compound & method & remark & result \\
\hline
SiC2N4 (110)/Rb2PtCl6 (110) & ML-r2SCAN+rVV10 with HSE06 band edges & - & valence band discontinuity ΔEv (positive if higher in SiC2N4) 0.5 eV \\
Fm-3m LiCl(100) on F-43m InP(110) & ML-r2SCAN+rVV10 with HSE06 band edges & - & valence band discontinuity ΔEv (positive if higher in LiCl) -2.8 eV \\
RbF (100)/Lu2O3 (100) & ML-r2SCAN+rVV10 with HSE06 band edges & - & valence band discontinuity ΔEv (positive if higher in RbF) -2.7 eV \\
Bi2TeO6 (010)/Ba3SiO5 (001) & ML-r2SCAN+rVV10 with HSE06 band edges & - & valence band discontinuity ΔEv (positive if higher in Bi2TeO6) -1.4 eV \\
SrO (100)/Cu2O (110), lattice match 2 & ML-r2SCAN+rVV10 with HSE06 band edges & - & valence band discontinuity ΔEv (positive if higher in SrO) -1.5 eV \\
I4/mmm Ba4As2O(001) on Pbcn Rh2S3(100) & ML-r2SCAN+rVV10 with HSE06 band edges & - & valence band discontinuity ΔEv (positive if higher in Ba4As2O) 0.3 eV \\
P6/mmm Li3N(11-20) on Pnma SnSe(100) & ML-r2SCAN+rVV10 with HSE06 band edges & - & valence band discontinuity ΔEv (positive if higher in Li3N) -0.4 eV \\
R-3m RbLaS2(10-14) on Fm-3m SnTe(110) & ML-r2SCAN+rVV10 with HSE06 band edges & - & valence band discontinuity ΔEv (positive if higher in RbLaS2) -2.0 eV \\
F-43m ZnTe(110) on Fdd2 Au2O3(010) & ML-r2SCAN+rVV10 with HSE06 band edges & - & valence band discontinuity ΔEv (positive if higher in ZnTe) 0.9 eV \\
RbI (100)/Cu2ZnSnS4 (100) & ML-r2SCAN+rVV10 with HSE06 band edges & - & valence band discontinuity ΔEv (positive if higher in RbI) 0.2 eV \\
AuBr (001)/tetragonal BaTiO3 (100) & ML-r2SCAN+rVV10 with HSE06 band edges & - & valence band discontinuity ΔEv (positive if higher in AuBr) 1.0 eV \\
P-3m1 Sm2O2S(0001) on P63/mmc BN(0001), fit 2 & ML-r2SCAN+rVV10 with HSE06 band edges & 4f levels left out & valence band discontinuity ΔEv (positive if higher in Sm2O2S) 0.7 eV \\
ZnSe (110)/InP (111)B & ML-r2SCAN+rVV10 with HSE06 band edges & - & valence band discontinuity ΔEv (positive if higher in ZnSe) -0.4 eV \\
NiFe2O4 (100) [spinel (110)]/ScAl3N4 (010) [wurtzite (11-20)] & ML-r2SCAN+rVV10 with HSE06 band edges & - & valence band discontinuity ΔEv (positive if higher in NiFe2O4) 0.5 eV \\
Fm-3m MgO(100) on Fm-3m LiCl(100) & ML-r2SCAN+rVV10 with HSE06 band edges & - & valence band discontinuity ΔEv (positive if higher in MgO) 1.0 eV \\
La2TiO5 (001)/Cs2PtCl6 (110), lattice match 2 & ML-r2SCAN+rVV10 with HSE06 band edges & - & valence band discontinuity ΔEv (positive if higher in La2TiO5) 1.4 eV \\